Output of a DFT surrogate for possibly hypothetical materials:

ML-r2SCAN meta-GGA gives amorphous Hf73Si15Sr12 oxide (remark: a learned potential made the glass) an ε_s of 15.